Neural-network predictions for real and hypothetical materials.

Calculations on CoPS4 (space group I422, #97) with ML-r2SCAN+U yield a spacing between the uppermost valence band and the next one of like spin of 0.06 eV.
Calculations on LaMoO4 (space group C2/c) with ML-r2SCAN+U yield a spacing between the uppermost valence band and the next one of like spin of 0.06 eV.
Calculations on LuFeTeO6 (space group P-31c) with ML-r2SCAN+U yield a spacing between the uppermost valence band and the next one of like spin of 0.00 eV.
With ML-r2SCAN+U, we obtain for Mo6ZnO13 (space group P21/c, #14) a spacing between the uppermost valence band and the next one of like spin of 0.01 eV.